Estimates for ideal, clean interfaces

[ML-r2SCAN+rVV10] Fm-3m TaN(100) on Fm-3m DyH2(111): work of separation (WoS) = 2.2 J m⁻²
[ML-r2SCAN+rVV10] P63/mmc Tc(0001) on Pm-3m ScRh3(100): work of separation (WoS) = 4.9 J m⁻²
[ML-r2SCAN+rVV10] Pnma Cr3C(011) on P63/mmc Mg(10-10): work of separation (WoS) = 2.9 J m⁻²
[ML-r2SCAN+rVV10] YSF(0001)/NaBr(100): work of separation (WoS) = 0.5 J m⁻²
[ML-r2SCAN+rVV10] SiTe2(10-10)/Sn(100): work of separation (WoS) = 0.4 J m⁻²
[ML-r2SCAN+rVV10] Ti3B4(001)/Ta3AlC2(0001): work of separation (WoS) = 3.8 J m⁻²
[ML-r2SCAN+rVV10] Fe(110)–PtSi(210) (MnP structure) interface (remark: this method has passed no lab check, and failed one on pairs that react): interfacial cleavage energy = 3.1 J m⁻²
[ML-r2SCAN+rVV10] NbAs(001)/Bi2Ir2O7(100): work of separation (WoS) = 3.4 J m⁻²
[ML-r2SCAN+rVV10] Pr(0001)/Ag2F(01-11): work of separation (WoS) = 2.8 J m⁻²
[ML-r2SCAN+rVV10] Ta2Si(112)/ε-GaSe(0001) (remark: this method failed a lab check: work of separation): work of separation (WoS) = 1.3 J m⁻²
[ML-r2SCAN+rVV10] Ti2GaC(0001)/hexagonal Co(0001): work of separation (WoS) = 5.1 J m⁻²
[ML-r2SCAN+rVV10] I4/m Ti5Se4(110) on I23 Bi12GeO20(110) (remark: this method failed a lab check: work of separation): work of separation (WoS) = 1.2 J m⁻²
[ML-r2SCAN+rVV10] NiTe2(0001)/V3S(110): work of separation (WoS) = 1.7 J m⁻²
[ML-r2SCAN+rVV10] Pm-3m PdCu3(100) on I41md NbP(103): work of separation (WoS) = 3 J m⁻²
[ML-r2SCAN+rVV10] NbTe4(100)/HfIr3(111): work of separation (WoS) = 2.1 J m⁻²
[ML-r2SCAN+rVV10] cubic GaN(110)/Ba2ZrO4(001): work of separation (WoS) = 0.9 J m⁻²
[ML-r2SCAN+rVV10] InPO4(010)/TiO2(101) (I41/amd): work of separation (WoS) = 0.7 J m⁻²
[ML-r2SCAN+rVV10] MgO(100)/Y3TaO7(010): work of separation (WoS) = 0.5 J m⁻²
[ML-r2SCAN+rVV10] Fm-3m Co(100) on P63/mmc Hf(10-10): work of separation (WoS) = 4.6 J m⁻²
[ML-r2SCAN+rVV10] RuP2(010)/YN(100): work of separation (WoS) = 1 J m⁻²
[ML-r2SCAN+rVV10] Fm-3m TiC(100) on Pnma IrSi(010): work of separation (WoS) = 2.6 J m⁻²
[ML-r2SCAN+rVV10] P63/mmc Tm(0001) on C2/m TaSb2(20-1): work of separation (WoS) = 2.7 J m⁻²
[ML-r2SCAN+rVV10] Ag3Sn(100)/Ar(100) (remark: this method failed a lab check: work of separation): work of separation (WoS) = 0.1 J m⁻²
[ML-r2SCAN+rVV10] HoAs(100)/ZrAl3(001): work of separation (WoS) = 1.9 J m⁻²
[ML-r2SCAN+rVV10] CaO(100)/KMgF3(110): work of separation (WoS) = 0.5 J m⁻²
[ML-r2SCAN+rVV10] CuS(0001)/Al5C3N(0001) (remark: this method failed a lab check: work of separation): work of separation (WoS) = 1.1 J m⁻²
[ML-r2SCAN+rVV10] Ti2GaC(0001)/Ga(111): work of separation (WoS) = 3.6 J m⁻²
[ML-r2SCAN+rVV10] P4/mcc NbTe4(100) on I-42d AgGaTe2(101) (remark: this method failed a lab check: work of separation): work of separation (WoS) = 0.3 J m⁻²
[ML-r2SCAN+rVV10] V(111)/TiAl(001): work of separation (WoS) = 4.2 J m⁻²
[ML-r2SCAN+rVV10] Pd(001)–TiSi(210) (FeB structure) interface (remark: this method has passed no lab check, and failed one on pairs that react): interfacial cleavage energy = 4.2 J m⁻²
[ML-r2SCAN+rVV10] PdSi(101)/Ti3AlC(100): work of separation (WoS) = 3.1 J m⁻²
[ML-r2SCAN+rVV10] Ru(10-10)/AsS2(100) (remark: this method failed a lab check: work of separation): work of separation (WoS) = 3.3 J m⁻²